| Compound | Space group | Method | Estimated VBM–CBM gap [eV] |
|---|---|---|---|
| rhombohedral HfPtH₆ | R3̄m, no. 166 | ML-r²SCAN | 0.04 |